Estimates from a network trained on simulations (not calculations):

The point defect V$_{\mathrm{O}}$ in NaO$_{3}$Sb (R-3, No. 148) was studied in ML-DD-RSH-CAM (remark: further charges may be stable), where its acceptor level (0/−1) above E$_{v}$ equals 6.31 eV.
The point defect V$_{\mathrm{O}}$ in O$_{3}$PbPt (I4/m, No. 87) was studied in ML-r2SCAN with HSE06 band edges (remark: further charges may be stable), where its acceptor level (0/−1) above E$_{v}$ equals 1.18 eV.
Within ML-HSE06, N on Te's site in LiSr2AlTe4 (I-42m) (remark: further charges may be stable) is found to have an acceptor level (0/−1) above E$_{v}$ of 0.39 eV.
Within ML-DD-RSH-CAM, Zr on Y's site in Y2W2O7 (P21/c) (remark: further charges may be stable) is found to have an acceptor level (0/−1) above E$_{v}$ of 2.23 eV.
N on Te's site in BiScTe3 (R3m) was studied in ML-HSE06 (remark: further charges may be stable), where its acceptor level (0/−1) above E$_{v}$ equals 0.02 eV.
Within ML-DD-RSH-CAM, the point defect Li$_{\mathrm{Zn}}$ in Nb$_{2}$O$_{8}$ZnZr (P2, No. 3) (remark: further charges may be stable) is found to have an acceptor level (0/−1) above E$_{v}$ of 1.61 eV.
Within ML-r2SCAN with HSE06 band edges, the point defect Br$_{\mathrm{S}}$ in Cu$_{2}$GeS$_{4}$Sr (P3$_{2}$21, No. 154) (remark: further charges may be stable) is found to have an acceptor level (0/−1) above E$_{v}$ of 1.45 eV.
Within ML-r2SCAN with HSE06 band edges, the point defect Li$_{\mathrm{Sr}}$ in As$_{2}$O$_{8}$SrZn$_{2}$ (P2$_{1}$/c, No. 14) (remark: further charges may be stable) is found to have an acceptor level (0/−1) above E$_{v}$ of 1.63 eV.